Estimates, from a fitted model

Columns: ML-estimated modulus of elasticity [GPa]; ML-estimated formation energy [eV per atom]; ML-estimated Debye temperature [K]
Gd0.9C0.1 | 57 -0.21 177
Mn3.4Cr0.6N0.8 | 231 -0.24 479
C8Cu4.75Ag0.25 | 104 0.42 393
Y0.1Zr0.9C | 365 -1.00 678
In0.2Sn0.8S | 47.5 -0.52 216
Ti0.66Ta0.33V0.003Ni0.007C | 501 -0.94 736
V0.25Nb0.75Si2 | 354 -0.50 692
Al2VZn2N5 | 222 -0.99 628
Ga0.54Fe0.3Al0.128Be0.032 | 164 -0.19 392
zirconium monogermanide | 192 -0.92 416
Zr0.95Nb0.05C0.96 | 400 -1.06 693
Hf2.7Ni2Sn0.3 | 185 -0.54 282
Zr0.91Nb0.09C | 411 -1.04 704